According to ML-r2SCAN+rVV10, P4As2Ba3 in P-3m1, trigonal has a predicted energy gap of 0.00 eV.

At the ML-r2SCAN+rVV10 level, the 1L-phosphorene/As(01-12) interface shows an unrelaxed W_sep of 0.39 J/m2.